the interface of Pb₀.₅Sr₀.₅TiO₃ with AgTaO₃, strained to SrGeO₃ (001) was studied in an ML model of a dielectric-dependent hybrid+SOC (remark: this method failed a lab check), where its hole barrier from Sr₀.₅Pb₀.₅TiO₃ into AgTaO₃ equals 0.63 eV. the interface of Ba₀.₅Pb₀.₅Ti₀.₇₅Ge₀.₂₅O₃ with SrTiO₃, strained to SrTiO₃ (001) was studied in an ML model of a dielectric-dependent hybrid+SOC (remark: this method failed a lab check), where its hole barrier from Ba₀.₅Pb₀.₅Ti₀.₇₅Ge₀.₂₅O₃ into SrTiO₃ equals 0.66 eV. the interface of SrTi₀.₅Hf₀.₅O₃ with Na₀.₅K₀.₅TaO₃, strained to BaSn₀.₅Ge₀.₅O₃ (001) was studied in an ML model of a dielectric-dependent hybrid+SOC (remark: this method failed a lab check), where its hole barrier from SrHf₀.₅Ti₀.₅O₃ into K₀.₅Na₀.₅TaO₃ equals -0.08 eV. Within an ML model of a dielectric-dependent hybrid+SOC, the interface of β-Ga₀.₇₅Al₁.₂₅O₃ with β-In₀.₂₅Al₀.₇₅GaO₃, strained to β-Bi₂S₃ (−201) (remark: this method failed a lab check) is found to have a hole barrier from β-Al₁.₂₅Ga₀.₇₅O₃ into β-Al₀.₇₅In₀.₂₅GaO₃ of -0.19 eV.